Formula, Symmetry, Case, Functional, Remark, Result
HgCd2S3, Cc, "(010) slab, from the bulk band edges", ML-HSE06, -, E_vac − E_VBM 6.5 eV
LuCu6Ta7O22, R-3, -, ML-r2SCAN, -, estimated VBM–CBM gap 1.6 eV
monoclinic Lu2WO6(001)/HfO2(010) (Pbca) junction, -, -, ML-r2SCAN+rVV10 with HSE06 band edges, -, valence band step from HfO2 to Lu2WO6 0.0 eV
tetragonal K2PtCl4(001)/tetragonal AlInP2(100) [zincblende (110)] junction, -, -, ML-r2SCAN+rVV10 with HSE06 band edges, -, valence band step from AlInP2 to K2PtCl4 0.3 eV
Zn, Im-3m, isolated Zr impurity, ML-r2SCAN, -, dissolution energy from the elemental solute -0.5 eV
IrSb7S12, C2/m, native iridium interstitial, ML-HSE06, further charges may be stable, charge-state transition level (1+/0) referenced to the VBM 0.7 eV
Li2Ca6Mg3ZrS12, Cm, -, ML-r2SCAN, -, optical dielectric constant calculated with r2SCAN 5.1
BaSrGa3, Cmcm, (151) slab, ML-r2SCAN, -, surface energy 0.7 J/m²
monolayer BiOBr on CuZn(110), -, -, ML-r2SCAN+rVV10 with HSE06 band edges, this method failed a lab check, E_c − E_F at the interface -0.2 eV
La3Nb3Si, P2_1/m, -, ML-r2SCAN, -, formation enthalpy -0.2 eV atom⁻¹
S10H17N7O2, P-1, -, ML-r2SCAN+rVV10, -, hole eff. mass 7 m₀
Ca(001)/Mo-terminated Mo2B(001) stack, -, -, ML-r2SCAN+rVV10, this method failed a lab check, interface separation energy 2.1 J/m²
Hf2Ti6Zn4Cu2Ir, Pm, -, ML-r2SCAN, -, ω_p 1.9 eV
MnSb on a GaN(0001) substrate, -, -, ML-r2SCAN, -, γ_int 2.1 J/m²
Ti2NbC, C2/m, -, ML-PBEsol, -, B_0 158 GPa
La5Zr2Ag6RhS12, Cmm2, -, ML-r2SCAN+rVV10, -, B_0 76 GPa
Mg14Sc28P9S9N5, Pmmm, -, ML-r2SCAN+rVV10, -, estimated VBM–CBM gap 0.0 eV
La0.75Si0.25OxNy glass (N/(N+O) = 0.28), -, -, ML-r2SCAN, a learned potential made the glass, estimated bandgap with tail states 2.8 eV
RbPbBr3, Pnma, (120) surface, ML-r2SCAN, -, surface energy 0.2 J/m²
cubic SiC2N4(100) on top of orthorhombic MgSiN2(010), -, -, ML-r2SCAN+rVV10, this method failed a lab check, work of separation per unit area 1.6 J/m²
NiAu8, I4/mmm, (100) slab, ML-r2SCAN, -, E_vac − E_F 5.0 eV
amorphous Si72Al28 oxynitride with 50% N, -, -, ML-r2SCAN+rVV10, a learned potential made the glass, ΔE_f -2.0 eV atom⁻¹
Ba8Zr3Ta4O24, I4/mmm, -, ML-r2SCAN, -, formation enthalpy -3.5 eV atom⁻¹
Tl2CdZnF6, P4/mmm, -, ML-r2SCAN, -, formation enthalpy -2.3 eV atom⁻¹